Estimated by a model fitted to DFT

Within ML-estimated r²SCAN+rVV10, V(110) deposited on LaScO3(100) (remark: this method failed a lab check: a work of adhesion's change between two substrates) is found to have a work of separation (WoS) of 2.49 J/m2.